A fitted model's guesses for real and hypothetical materials.

[ML-r2SCAN+rVV10 with HSE06 band edges] barium telluride (100) contacted by LaPt2 (100) (remark: this method failed a lab check): Ec − EF at the interface = 0.44 eV
[ML-r2SCAN+rVV10 with HSE06 band edges] strontium titanate (100) contacted by Zr3Al3C5 (0001) (remark: this method failed a lab check): Ec − EF at the interface = 0.17 eV
[ML-r2SCAN+rVV10 with HSE06 band edges] potassium bismuthide (10-10) contacted by dititanium oxide (01-11) (remark: this method failed a lab check): Ec − EF at the interface = -0.40 eV
[ML-r2SCAN+rVV10 with HSE06 band edges] Cmcm ZrSi2(010) on R-3m CsICl2(0001), fit 2 (remark: this method failed a lab check): Ec − EF at the interface = 1.58 eV
[ML-r2SCAN+rVV10 with HSE06 band edges] tetragonal lead titanate (100) contacted by hexagonal cobalt (10-11) (remark: this method failed a lab check): Ec − EF at the interface = 0.61 eV
[ML-r2SCAN+rVV10 with HSE06 band edges] Pm-3m YPt3(110) on Pbam Ca2SnO4(010), fit 4 (remark: this method failed a lab check): Ec − EF at the interface = 1.25 eV
[ML-r2SCAN+rVV10 with HSE06 band edges] lithium sulfide (110) contacted by titanium diantimonide (112) (remark: this method failed a lab check): Ec − EF at the interface = 1.70 eV
[ML-r2SCAN+rVV10 with HSE06 band edges] AgCu2PS4 (010) contacted by nickel monosilicide (001) (remark: this method failed a lab check): Ec − EF at the interface = 1.56 eV
[ML-r2SCAN+rVV10 with HSE06 band edges] antimony trisulfide (100) contacted by LaRh (111) (remark: this method failed a lab check): Ec − EF at the interface = 0.52 eV
[ML-r2SCAN+rVV10 with HSE06 band edges] aluminum arsenide (110) contacted by palladium diarsenide (110) (remark: this method failed a lab check): Ec − EF at the interface = 1.06 eV
[ML-r2SCAN+rVV10 with HSE06 band edges] zirconium silicate (110) contacted by dinickel silicide (101), coincidence cell 2 (remark: this method failed a lab check): Ec − EF at the interface = 1.81 eV
[ML-r2SCAN+rVV10 with HSE06 band edges] rhombohedral germanium telluride (11-20) contacted by titanium aluminide (101) (remark: this method failed a lab check): Ec − EF at the interface = 0.45 eV
[ML-r2SCAN+rVV10 with HSE06 band edges] P6/mmm LaCu2(10-11) on C2/m SrBi2O4(100) (remark: this method failed a lab check): Ec − EF at the interface = 0.26 eV
[ML-r2SCAN+rVV10 with HSE06 band edges] Ca4As2O (001) contacted by BaNbO3 (100) (remark: this method failed a lab check): Ec − EF at the interface = 0.74 eV
[ML-r2SCAN+rVV10 with HSE06 band edges] I4/mmm Pt2Si(101) on P4/nmm PrSF(001) (remark: this method failed a lab check; 4f levels left out): Ec − EF at the interface = -0.03 eV
[ML-r2SCAN+rVV10 with HSE06 band edges] Pm-3m ScPd3(100) on P-3m1 MgI2(0001) (remark: this method failed a lab check): Ec − EF at the interface = 1.02 eV